{"compound": "Sn2Ge3Te6P5S9", "space_group": "R-3", "system": "(01-1) surface, from the bulk band edges", "method": "ML-HSE06", "ionization energy [eV]": 5.6}
{"compound": "ThZn2Rb2SeS4", "space_group": "C2/m", "system": "(20-1) surface, from the bulk band edges", "method": "ML-HSE06", "ionization energy [eV]": 5.0}
{"compound": "Ti2Al2Tl2Fe4Bi2O19", "space_group": "P21", "system": "(104) surface, from the bulk band edges", "method": "ML-HSE06", "ionization energy [eV]": 7.3}
{"compound": "Mn2ZrS6", "space_group": "P-3m1", "system": "(0001) surface, from the bulk band edges", "method": "ML-r2SCAN+rVV10", "ionization energy [eV]": 6.1}
{"compound": "ReAlGe", "space_group": "I4mm", "system": "(001) surface, from the bulk band edges", "method": "ML-HSE06", "ionization energy [eV]": 4.3}
{"compound": "Ba2SrSb4", "space_group": "Fdd2", "system": "(100) surface, from the bulk band edges", "method": "ML-r2SCAN+rVV10", "ionization energy [eV]": 3.8}
{"compound": "MoV2Bi2Cs2O12", "space_group": "Cc", "system": "(010) surface, from the bulk band edges", "method": "ML-r2SCAN", "ionization energy [eV]": 6.5}
{"compound": "C10H9Cl2N3Zn", "space_group": "P-1", "system": "(02-3) surface, from the bulk band edges", "method": "ML-r2SCAN+rVV10", "ionization energy [eV]": 6.5}